Estimated by a model fitted to DFT

ZrO2 (space group P42/nmc), diffusing Au interstitials in the +1 charge state, tetragonal by estimated HSE06 -> diffusion barrier 1.51 eV
crystalline InGaZnO4, with Ga and Zn ordered in rows, Re atom occupying an In site beside an Ag_Zn substitution by estimated HSE06 -> binding energy (positive if they attract) (Ag_Zn(-1) + Re_In(+3) → Ag_Zn–Re_In(+2)) 1 eV
4H-SiC (space group P63mc), substitutional Ge on the Si sublattice beside Ag replacing a Si atom by ML-HSE06 -> pair binding energy (Ag_Si(0) + Ge_Si(0) → Ag_Si–Ge_Si(0)) -0.07 eV
HfO2 (space group P21/c), +4 state of the interstitial Fe atom, monoclinic by surrogate r2SCAN -> diffusion barrier 3.04 eV
ZrN (space group Fm-3m), Mg substituting Zr and migrating via a Zr vacancy, rock-salt by ML-estimated r2SCAN -> migration energy 3.67 eV
MgO, N in interstitial configuration [+3], rock-salt by ML-estimated r2SCAN -> energy barrier for diffusion (excluding formation) 1.36 eV
α-quartz SiO2, missing O atom paired with an extra, interstitial Be atom by ML-estimated HSE06 -> binding energy (positive if they attract) (between neutral defects) 0.42 eV
wurtzite GaN, In substituting for Ga adjacent to La substituting for Ga by estimated HSE06 -> binding energy (positive if they attract) (Fermi level at mid-gap) -0.04 eV